Surrogate-model predictions

compound, system, functional, remark, energy of the -1/-2 transition below the conduction band bottom [eV]
monoclinic HfO2, Cd_Hf-Si_Hf pair, ML-predicted HSE06, shallow levels aren't counted, 4.3